The following values are all machine-learning estimates of the named functional's results, rather than calculations or measurements. Some random noise has been added.

Within the surrogate r²SCAN approximation, the minimum segregation energy (interface minus semiconductor interior, at the most favourable site) for the Au_i defect where NbSi2 meets Ge(110) (remark: an idealized interface) takes the value about -2.8 eV.
At the surrogate r²SCAN level, the dopant segregation energy (positive if the dopant prefers the semiconductor interior to every interface site) for Ag at an interstitial site at the Si(001) face beneath a layer of Ti (remark: an idealized interface) is -2.5 eV.
System: C on the Ge sublattice at the plane of contact between PtGe2 and Ge(001) (remark: an idealized interface); functional: surrogate r²SCAN; best-site segregation energy: about -0.55 eV.
For a system consisting of the B_Si substitutional defect located at the Si(111)/WNi4 (relaxed from COD 1523560) boundary (remark: an idealized interface), the surrogate r²SCAN interfacial segregation energy (energy at the preferred interface site, taking the semiconductor interior as zero) is -0.8 eV.
For the solute segregation energy (energy with the dopant at its preferred interface site less that with it in the semiconductor) of the amorphous La0.8Si0.2O1.6/Si(001) heterointerface hosting Sb at a site normally held by Si (remark: an idealized interface; a learned potential made the glass), surrogate r²SCAN yields -0.2 eV.
Result for the As_Si substitutional defect at the interface that Si(111) forms with Pd2Ge (remark: an idealized interface), surrogate r²SCAN level, interface segregation energy (referenced to the dopant inside the semiconductor, negative if the best interface site attracts it): about 0.01 eV.
